Bi (011̄5)/B₆O (0001) stack by ML-r2SCAN+rVV10 with HSE06 band edges (remark: this method failed a lab check) => electron barrier height 0.32 eV
amorphous Si75Ga25 oxide by ML-DFT-r2SCAN (remark: a learned potential made the glass) => per-atom formation energy -2.76 eV atom⁻¹
Ni₂Rh₂O₅(21̄5) surface (space group P1), from the bulk band edges by ML-DFT-HSE06 => ionization potential (IP) 5.78 eV
HfCo₄ (space group P4/mbm), neutral vacant Co site (Va_Co), Co-rich growth conditions by ML-DFT-r2SCAN => formation energy 1.35 eV
C2/m CoGe(001) on I4/mmm Ba2ZnN2(001) by ML-r2SCAN+rVV10 (remark: this method failed a lab check) => interface separation energy 1.84 J/m2
crystalline TaZr/a-HfO₂ stack by ML-DFT-r2SCAN (remark: a learned potential made the glass) => unrelaxed work of separation 3.59 J/m2
Ti2WCu (space group P-6) by ML-DFT-r2SCAN => bulk modulus K 166 GPa
ZrNbB₂ (space group Pmn2₁) by ML-DFT-r2SCAN => shear elastic modulus 173 GPa
AgCuGa (space group P2₁3) by ML-DFT-r2SCAN => plasma frequency ωp 4.98 eV
RuSe2 (space group Pa-3), Se vacancy by ML-DD-RSH-CAM (remark: further charges may be stable) => (+/0) thermodynamic transition level above the valence band edge 0.64 eV
Mo₃IrZn(001) surface (space group Cmmm) by an ML model of the study of adsorption in HSE06 (starting from r2SCAN's structures) => H₂O adsorption energy (HSE06) -0.53 eV
Sr₂LiBe₃CuN₄(011̄8) surface (space group R3̄m), from the bulk band edges by ML-DFT-r2SCAN => ionization potential (IP) 2.77 eV